Estimated by a model fitted to DFT

compound & method & remark & interface separation energy [J m-2] \\
\hline
Co(0001)–4H-type SiC(11−20) interface & estimated r²SCAN+rVV10 & this method failed its lab check & 3.48 \\